Estimated by a model fitted to DFT

the LaGaO3 (010) (orthorhombic perovskite type)–Ca (001) interface was studied in ML-predicted r²SCAN+rVV10 (remark: this method failed a lab check: a work of adhesion's change between two substrates), where its work of separation equals 3.4 J/m². Within ML-predicted r²SCAN+rVV10, a ThIr5 (10-10) [P6/mmm]/MgAg (100) [Pm-3m] junction is found to have a work of separation of 3.7 J/m². Within ML-predicted r²SCAN+rVV10, a LiZn (110) [Fd-3m]/SrCuAs (10-10) [P63/mmc] junction (remark: this method failed a lab check: work of separation) is found to have a work of separation of 1.1 J/m². a MoO2 (101) [P42/mnm]/W5Si3 (101) [I4/mcm] junction was studied in ML-predicted r²SCAN+rVV10, where its work of separation equals 3.3 J/m².